ML-DFT (r2SCAN) gives Cs3K3Ti2Cl7F7 (C2) a static dielectric constant of 7.0.
ML-r²SCAN+rVV10 with HSE06 band edges gives PbBrF(001) [P4/nmm] on a GeO2(100) [P42/mnm] substrate a valence band offset (film relative to the substrate) of 1.81 eV.
ML-r²SCAN+rVV10 gives amorphous C59H41 (1.716 g/cc) (remark: a learned potential made the glass) an energy of formation of 0.15 eV atom⁻¹.
ML-DFT (r2SCAN) predicts that CdIn3SiF12 (P-31c) has an enthalpy of formation of -2.70 eV atom⁻¹.
ML-HSE06+SOC predicts that the Zn0.25Cd0.5Mg0.25Se/GaxAl1−xP (x = 0.4375) interface on a (001) InP substrate (remark: this method failed a lab check) has a valence band offset (first layer relative to the second layer) of -0.66 eV.
ML-hybrid DFT (HSE06) predicts that Th3Ni3As4 (C2) has an estimated bandgap energy of 0.70 eV.
ML-r²SCAN, quasi-harmonic to first order gives YbScPd3Se7 (Pm-3n) a mean linear thermal expansion coefficient at room temperature from r2SCAN of 9.7 ×10⁻⁶ K⁻¹.
ML-r²SCANh gives a neutral missing Te atom in Tl2Cd3Te4 (C2/c) (Te-rich) a ΔE_f of 2.13 eV.
ML-r²SCAN+rVV10 with HSE06 band edges predicts that ZnSe(110) [F-43m] on a SrZrN2(10-14) [R-3m] substrate has a valence band offset (film relative to the substrate) of -0.56 eV.
ML-DFT (r2SCAN) predicts that the LaP7 (1 0 0) surface (P21/c) (from the bulk band edges) has an E_vac − E_VBM of 4.71 eV.
ML-hybrid DFT (HSE06) gives In3Ni4P2Pt4 (Cmmm) an estimated bandgap energy of 0.00 eV.
an ML model of the study of adsorption in HSE06 (starting from r²SCAN's structures) gives the CdTe (1 1 0) surface (F-43m) a hydrogen adsorption energy calculated with the HSE06 hybrid functional of 1.58 eV.
ML-DFT (r2SCAN) predicts that a neutral missing Sn atom in Ba5In5Sn (Pc) (Sn-rich) has a ΔE_f of 2.02 eV.
an ML model of a dielectric-dependent hybrid+SOC predicts that the LaAlO3/Ca0.5Pb0.5Sn0.5Ti0.5O3 interface on a (001) Ba0.5Pb0.5Sn0.5Ti0.5O3 substrate (remark: this method failed a lab check) has a valence band offset (first layer relative to the second layer) of -0.87 eV.
ML-HSE06+SOC predicts that the GaAs1−xPx (x = 0.9375)/GaP interface on a (001) GaP substrate (remark: this method failed a lab check) has a conduction band offset (second layer relative to the first layer) of 0.00 eV.
ML-DFT (r2SCAN) predicts that a neutral H vacancy in Rb2Ru(MoO4)2·6H2O (P21/c) (H-rich) has a ΔE_f of 1.02 eV.
ML-DFT (r2SCAN) predicts that SnHg2Ge4As4P6 (Cmcm) has a static dielectric constant of 16.8.
ML-r²SCAN+rVV10 with HSE06 band edges predicts that NbRu(101) [P4/mmm] on a N(110) [Fd-3m] substrate, coincidence cell 2 (remark: this method failed a lab check) has an n-type barrier height of 3.04 eV.
an ML model of a learned potential gives amorphous Al2O3–La2O3–Ta2O5–SiO2 (50.9 mol% Al2O3, 28.3 mol% La2O3, 9.4 mol% Ta2O5, 11.3 mol% SiO2) a mass density ρ_m of 4.75 g cm⁻³.
ML-hybrid DFT (HSE06) gives Li3BTe3 (Pnma) an electronic contribution to the dielectric constant of 4.70.
ML-DFT (r2SCAN) predicts that a CoAl/InGaAs2(001) Schottky contact has an interface energy of 1.38 J m-2.
ML-r²SCAN+rVV10 predicts that a RbCaF3(110) [Pm-3m]/WSe2(0001) [P63/mmc] stack (remark: this method failed a lab check) has a work per unit area to separate the interface into two free surfaces of 0.24 J m-2.
ML-r²SCAN+U predicts that SrCaMnGeO6 (P3221) has a G-modulus of 82 GPa.
ML-r²SCAN+rVV10 gives Al(111) on Sr-ended SrHfO3(101) (orthorhombic perovskite structure) (remark: this method failed a lab check) a reversible work per unit area to separate the interface into two free surfaces of 1.09 J m-2.
ML-DFT (r2SCAN) predicts that BaCa2V2O8 (R-3) has a conduction-band effective mass of 6.0 mₑ.
an ML model of a dielectric-dependent hybrid+SOC predicts that the BaHfxTi1−xO3 (x = 0.25)/LaxY1−xGaO3 (x = 0.5) interface on a (001) PbTiO3 substrate (remark: this method failed a lab check) has a conduction band offset (second layer relative to the first layer) of 2.19 eV.
ML-r²SCAN+rVV10 predicts that the Ra8La8I5Br35 (1 1 0) surface (C2/c) has an E_vac − E_VBM of 6.55 eV.
ML-hybrid DFT (HSE06) gives amorphous As88Ti7Al5 oxide (remark: a learned potential made the glass) an estimated energy gap including band tails of 4.41 eV.
ML-DFT (r2SCAN) gives La2Zr2Zn9Cu6Ni (P3) a K_0 of 102 GPa.
ML-DFT (r2SCAN) predicts that the Co2ZrSn (1 1 0) surface (P4/mmm) has a specific surface energy of 1.70 J m-2.
ML-DFT (PBEsol) predicts that ScRe2O6 (P21/c) has an estimated bandgap energy of 0.00 eV.
ML-DFT (r2SCAN) gives a largely disordered Ag3Ca gate electrode on amorphous HfO2, interfacial oxygen 7 nm⁻² (remark: a learned potential made the glass) an unrelaxed interfacial separation energy per unit area of 3.57 J m-2.